Surrogate-model predictions

1. zinc blende InP (space group F-43m, no. 216), interstitial Hf diffusion, net charge 0: ML-estimated DFT-HSE06 migration barrier 1.39 eV
2. fluorite-type CaF<sub>2</sub> (space group Fm-3m, no. 225), interstitial vanadium diffusion, doubly positive: ML-estimated DFT-HSE06 migration barrier 2.09 eV
3. Al2O3 (space group R-3c), Na migration by the vacancy mechanism, corundum, on Al's site, paired with a vacancy of Al, charge -5: ML-predicted DFT-HSE06 migration barrier 2.54 eV
4. rock salt TiC (space group Fm-3m, no. 225), migration of the Br<sub>C</sub>–V<sub>C</sub> pair: estimated DFT-r2SCAN migration barrier 4.01 eV
5. ZnSe (space group F-43m), Sn migration by the interstitial mechanism, zinc-blende, charge +2: estimated DFT-r2SCAN migration barrier 0.98 eV
6. rhombohedral LaAlO<sub>3</sub> (space group R-3c, no. 167), interstitial Cl diffusion, triply positive: ML-predicted DFT-HSE06 migration barrier 2.3 eV
7. ZnS (space group F-43m), Nb migration by the vacancy mechanism, zinc-blende, on Zn's site, paired with a vacancy of Zn, charge 0: ML-DFT-r2SCAN migration barrier 1.68 eV
8. rutile GeO<sub>2</sub> (space group P4<sub>2</sub>/mnm, no. 136), interstitial Be diffusion, doubly positive: ML-estimated DFT-r2SCAN migration barrier 0.63 eV
9. garnet Y<sub>3</sub>Al<sub>5</sub>O<sub>12</sub> (space group Ia-3d, no. 230), interstitial Sn diffusion, net charge +4: ML-estimated DFT-r2SCAN migration barrier 1.63 eV
10. cuprite Cu<sub>2</sub>O (space group Pn-3m, no. 224), interstitial S diffusion, doubly positive: ML-estimated DFT-r2SCAN migration barrier 0.75 eV
11. monoclinic ZrO<sub>2</sub> (space group P2<sub>1</sub>/c, no. 14), interstitial Ta diffusion, singly positive: ML-DFT-HSE06 migration barrier 2.74 eV
12. SiC (space group P63mc), N migration by the vacancy mechanism, 4H, on C's site, paired with a vacancy of C, charge 0: ML-estimated DFT-r2SCAN migration barrier 3.66 eV
13. wurtzite ZnO (space group P6<sub>3</sub>mc, no. 186), interstitial Ru diffusion, doubly positive: ML-predicted DFT-r2SCAN migration barrier 1.56 eV
14. tetragonal SnO (space group P4/nmm, no. 129), interstitial Cr diffusion, singly positive: ML-estimated DFT-HSE06 migration barrier 0.71 eV
15. GaP (space group F-43m), Se migration by the vacancy mechanism, zinc-blende, on P's site, paired with a vacancy of P, charge +2: ML-predicted DFT-r2SCAN migration barrier 2.75 eV
16. wurtzite AlN (space group P6<sub>3</sub>mc, no. 186), interstitial Ta diffusion, triply positive: ML-predicted DFT-r2SCAN migration barrier 1.85 eV